Predictions of a model fitted to DFT for materials that may not exist.

With ML-r²SCAN+U, we obtain for CoV2O6 (cobalt(II) metavanadate) (space group C2/m) (at 300 K) a specific-heat-weighted anharmonic phonon linewidth in percent of frequency of 3.08. Calculations on Ga2S3 (space group I4cm) (at 300 K) with ML-r²SCAN+rVV10 yield a specific-heat-weighted anharmonic phonon linewidth in percent of frequency of 1.34. With ML-r2SCAN meta-GGA, we obtain for HfCu3O5 (space group P-1) (at 300 K) a specific-heat-weighted anharmonic phonon linewidth in percent of frequency of 2.59. Calculations on GaNi2Ti2Sb (space group I-42d) (at 300 K) with ML-r2SCAN meta-GGA yield a specific-heat-weighted anharmonic phonon linewidth in percent of frequency of 0.53. Calculations on ZrZn2Rb2SeS4 (space group Cmcm) (at 300 K) with ML-r²SCAN+rVV10 yield a specific-heat-weighted anharmonic phonon linewidth in percent of frequency of 4.16. With ML-r2SCAN meta-GGA, we obtain for CdGa2Se4 (cadmium selenogallate) (space group I-42m) (at 300 K) a specific-heat-weighted anharmonic phonon linewidth in percent of frequency of 0.94. With ML-r²SCAN+rVV10, we obtain for Ca2NI (space group R-3m) (at 300 K) a specific-heat-weighted anharmonic phonon linewidth in percent of frequency of 2.38. Calculations on Hf(CN2)2 (hafnium carbodiimide) (space group F-43m) (at 300 K) with ML-r2SCAN meta-GGA yield a specific-heat-weighted anharmonic phonon linewidth in percent of frequency of 5.14. With ML-r2SCAN meta-GGA, we obtain for Be2BN2Cl (space group P-1) (at 300 K) a specific-heat-weighted anharmonic phonon linewidth in percent of frequency of 1.21. With ML-r²SCAN+rVV10, we obtain for GaCs2PoI3Cl6 (space group Fm-3m) (at 300 K) a specific-heat-weighted anharmonic phonon linewidth in percent of frequency of 7.13. With ML-r2SCAN meta-GGA, we obtain for AlSrB3Se7 (space group Cmme) (at 300 K) a specific-heat-weighted anharmonic phonon linewidth in percent of frequency of 1.59. With ML-r²SCAN+rVV10, we obtain for HfP2O6F2 (space group P-3) (at 300 K) a specific-heat-weighted anharmonic phonon linewidth in percent of frequency of 3.38. With ML-r2SCAN meta-GGA, we obtain for Be3As2O6 (space group Pbam) (at 300 K) a specific-heat-weighted anharmonic phonon linewidth in percent of frequency of 1.09. With ML-r²SCAN+rVV10, we obtain for ZrAl2Te2S4 (space group Cc) (at 300 K) a specific-heat-weighted anharmonic phonon linewidth in percent of frequency of 1.60. With ML-r2SCAN meta-GGA, we obtain for SrCuO2(O2) (space group P-1) (at 300 K) a specific-heat-weighted anharmonic phonon linewidth in percent of frequency of 3.11. Calculations on TiGaBiSrO6 (space group Pm) (at 300 K) with ML-r2SCAN meta-GGA yield a specific-heat-weighted anharmonic phonon linewidth in percent of frequency of 4.42. Calculations on HfAlAsO6 (space group P1) (at 300 K) with ML-r²SCAN+U yield a specific-heat-weighted anharmonic phonon linewidth in percent of frequency of 1.35. Calculations on K9Sr2Sb3Pt4S18 (space group P-1) (at 300 K) with ML-r²SCAN+rVV10 yield a specific-heat-weighted anharmonic phonon linewidth in percent of frequency of 3.63. Calculations on Rb2MoO6Se (space group Pnma) (at 300 K) with ML-r2SCAN meta-GGA yield a specific-heat-weighted anharmonic phonon linewidth in percent of frequency of 5.70. With ML-r2SCAN meta-GGA, we obtain for Ta6Mg4N12Se (space group I-43m) (at 300 K) a specific-heat-weighted anharmonic phonon linewidth in percent of frequency of 1.18. With ML-r²SCAN+rVV10, we obtain for ordered Rb0.5K0.5CdAs (space group P-3m1) (at 300 K) a specific-heat-weighted anharmonic phonon linewidth in percent of frequency of 2.94. With ML-r²SCAN+rVV10, we obtain for Li6SrBa2Si3O12 (space group Pm) (at 300 K) a specific-heat-weighted anharmonic phonon linewidth in percent of frequency of 3.11. Calculations on MnBrCl (space group R-3) (at 300 K) with ML-r²SCAN+rVV10 yield a specific-heat-weighted anharmonic phonon linewidth in percent of frequency of 3.75. Calculations on MgI2 (space group P42/mnm) (at 300 K) with ML-r2SCAN meta-GGA yield a specific-heat-weighted anharmonic phonon linewidth in percent of frequency of 3.95. Calculations on SnLi2N2 (space group I4/mmm) (at 300 K) with ML-r2SCAN meta-GGA yield a specific-heat-weighted anharmonic phonon linewidth in percent of frequency of 1.96. With ML-r²SCAN+rVV10, we obtain for Cs2K2HgP2 (space group R-3m) (at 300 K) a specific-heat-weighted anharmonic phonon linewidth in percent of frequency of 4.34. With ML-r2SCAN meta-GGA, we obtain for Bi2Te2O9 (space group I-42d) (at 300 K) a specific-heat-weighted anharmonic phonon linewidth in percent of frequency of 2.41. Calculations on ScLaO2S (space group P4mm) (at 300 K) with ML-r2SCAN meta-GGA yield a specific-heat-weighted anharmonic phonon linewidth in percent of frequency of 1.50. With ML-r2SCAN meta-GGA, we obtain for MgBiBaF7 (space group P21/c) (at 300 K) a specific-heat-weighted anharmonic phonon linewidth in percent of frequency of 5.94. With ML-r2SCAN meta-GGA, we obtain for SrGeHfO5 (space group C2/c) (at 300 K) a specific-heat-weighted anharmonic phonon linewidth in percent of frequency of 3.42. Calculations on ScAsS4 (space group P-1) (at 300 K) with ML-r²SCAN+rVV10 yield a specific-heat-weighted anharmonic phonon linewidth in percent of frequency of 1.57. With ML-r²SCAN+rVV10, we obtain for InCa3Li7Te8 (space group P21/c) (at 300 K) a specific-heat-weighted anharmonic phonon linewidth in percent of frequency of 3.47.